Estimates, from a fitted model

# ML-estimated elastic constant C33 [GPa]; ML-estimated enthalpy of formation [eV/atom]; ML-estimated bulk modulus [GPa]; ML-estimated thermal conductivity [W/(m K)]
CoSeF (P4/nmm), 84 -1.2 61 4.56
Y3AlO6, 297 -3.8 157 4.77
Hf3Li3C2N10, 207 -1.0 94 4.07
Mg0.044Hf0.0405Zr0.0035Al0.912N, 336 -1.6 193 13.8
Pr0.92Ce0.08, 54 -0.06 28.8 7.3
La2MnCu12, 161 -0.08 100 23.4
In3Mo5, 271 0.11 159 14.5
Zr0.9Ce0.1O2, 259 -3.8 163 4.71
SmTl6P5Zn3Te6, 59 -0.39 32.4 0.60
PbTb2Se4, 108 -1.6 62 0.96
CeC, 167 -0.47 88 10.6
K0.98Li0.02YbO2, 146 -3.0 90 3.78
CaSc2 (P63/mmc), 67 -0.04 38.8 23.4
Nb0.05Re0.95, 615 -0.02 363 31.6
RbReNiCl7, 38.4 -1.2 17.8 0.87
Al0.7Y0.3N, 268 -1.6 158 6.6
NaGaSe2 (I-42d, tetragonal), 29.1 -1.0 31.1 2.19
Cd3Hg4Se4S3, 88 -0.46 54 1.03
C8Cl10Ho3Ni6, 74 -0.8 33.2 2.68
F2, 11.0 -0.22 4.01 2.33
YCuO3, 297 -2.3 137 5.7
Sr(RbO)2 (P-3m1, trigonal), 62 -1.9 38.1 1.63
RbBeBiPbF8, 52 -2.7 36.7 0.67
Mn3Pb, 144 0.06 58 3.39
NbCO3, 126 -2.1 70 5.9
RhPt2, 367 0.01 276 83
La1.92Sr0.08CuO4, 255 -3.0 137 3.31
ScC6, 198 -0.06 154 51
InS4As, 38.6 -0.35 20.7 2.06